Within ML-r2SCAN+rVV10 with HSE06 band edges, C2/c Pd5B2(100) on Fm-3m LaN(100) (remark: this method failed a lab check) is found to have an Ec − EF at the interface of -0.25 eV.
Within ML-r2SCAN+rVV10 with HSE06 band edges, Cu (111)/FeP2 (010), lattice match 2 (remark: this method failed a lab check) is found to have an Ec − EF at the interface of 0.37 eV.
Within ML-r2SCAN+rVV10 with HSE06 band edges, ScPt3 (100)/TlBr (100) (remark: this method failed a lab check) is found to have an Ec − EF at the interface of 0.40 eV.
Fe3O4 (100)/NaCl (100) was studied in ML-r2SCAN+rVV10 with HSE06 band edges (remark: this method failed a lab check), where its Ec − EF at the interface equals 2.55 eV.
Within ML-r2SCAN+rVV10 with HSE06 band edges, CuAl2 (110)/ZnGeO3 (0001) (remark: this method failed a lab check) is found to have an Ec − EF at the interface of 0.21 eV.
Pt (110)/LaTaO4 (100) was studied in ML-r2SCAN+rVV10 with HSE06 band edges (remark: this method failed a lab check), where its Ec − EF at the interface equals 1.63 eV.
Within ML-r2SCAN+rVV10 with HSE06 band edges, P4/mmm MnPt(001) on Fd-3m Si(100), fit 3 (remark: this method failed a lab check) is found to have an Ec − EF at the interface of 0.61 eV.
Fm-3m VN(100) on R-3m La2GeI2(0001) was studied in ML-r2SCAN+rVV10 with HSE06 band edges (remark: this method failed a lab check), where its Ec − EF at the interface equals -0.18 eV.